A fitted model's guesses for known or invented materials (not first-principles results):

Q: What does ML-DFT (r2SCAN) give for Cs2PbBr6 [P-3m1]?
A: The conduction-band effective mass is 0.40 m0.